Surrogate-model predictions

Calculations on the Hf_Ga-Sn_Ga pair in wurtzite GaN with ML-predicted HSE06 yield a pair binding energy (Hf_Ga(+1) + Sn_Ga(+1) + e⁻ → Hf_Ga–Sn_Ga(+1)) of -0.33 eV. With estimated HSE06, we obtain for the Cr interstitial immediately neighbouring the Be-on-Ge substitution in germanium a binding energy (positive if they attract) (Be_Ge(-2) + Cr_i(+1) → Be_Ge–Cr_i(-1)) of 0.9 eV.